Surrogate-model predictions

a film of RuAl(110) on SrSn(001) was studied in surrogate r2SCAN+rVV10, where its work of separation equals 2.01 J/m².
a film of hexagonal YSi2(11-20) on MgI2(0001) was studied in surrogate r2SCAN+rVV10 (remark: this method failed a lab check: work of separation), where its work of separation equals 0.32 J/m².
Within surrogate r2SCAN+rVV10, a film of NbAs(103) on SrCaSi(100) (remark: this method failed a lab check: work of separation) is found to have a work of separation of 1.14 J/m².
a film of V3Si(100) on Pd(110) was studied in surrogate r2SCAN+rVV10, where its work of separation equals 4.92 J/m².